Learned estimates of DFT results for possibly hypothetical materials.

formula; symmetry; functional; largest harvesting figure [GPa]
Be4TeO7; F-43m; ML-r2SCAN; 0.04